Estimated by a model fitted to DFT

We ran ML-r²SCAN+rVV10 on cubic Ir2P(110) on a tetragonal ZrS(001) substrate and found that its work of separation is 1.8 J/m².